Within ML-rev-vdW-DF2, Sn2Te3 in R-3m is found to have an E_form of -0.18 eV/atom. CsF7Sc2 in Cmmm was studied in ML-r2SCAN, where its E_form equals -3.92 eV/atom. Within ML-r2SCAN, Rb12Lu2Se4S5 in Cm is found to have an E_form of -1.51 eV/atom. MgZn2S3 in Cc was studied in ML-HSE06+D3, where its E_form equals -1.16 eV/atom. Within ML-r2SCAN+rVV10, Cs7Pu3Hf2I15Cl12 in P2/c is found to have an E_form of -1.82 eV/atom. Within ML-r2SCAN, marcasite N2Ni is found to have an E_form of 0.22 eV/atom. Ni2Ru2Zn3Zr3 in P4_2/nmc was studied in ML-r2SCAN, where its E_form equals -0.44 eV/atom. AuGa3Th2 in P-6m2 was studied in ML-r2SCAN, where its E_form equals -0.71 eV/atom. Within ML-r2SCAN+rVV10, Sc(ClO4)2·6H2O in P-3 is found to have an E_form of -0.98 eV/atom. Within ML-r2SCAN, Co3Ge3Hf4PdSi in P4/mmm is found to have an E_form of -0.68 eV/atom. Al3Gd3O12Sc2 garnet was studied in ML-r2SCAN+rVV10, where its E_form equals -3.72 eV/atom. O3Rb2Si in Cmc2_1 was studied in ML-r2SCAN, where its E_form equals -2.49 eV/atom. Cd2F7 in C2/m was studied in ML-r2SCAN+U, where its E_form equals -1.54 eV/atom. AsSb5Se4 in C2/m was studied in ML-r2SCAN, where its E_form equals -0.09 eV/atom. Ca5Cr4N8 in Immm was studied in ML-r2SCAN, where its E_form equals -0.99 eV/atom. CaAl2O4 in P21/m was studied in ML-r2SCAN+rVV10, where its E_form equals -3.40 eV/atom.